Estimates, from a fitted model

compound | ML-estimated highest Γ-point phonon frequency [cm⁻¹]
Ti0.98Si0.02O2, 837
Na3PO4, 1090
monoclinic CaIn2Se4 (space group No. 14), 242
ZnTaGd3, 157
KMnH2OCl4 (space group C2/c), 1854
Y2Pb3S6, 273
Ca2GaRuS6, 419
F4NaOV (space group P21/c), 981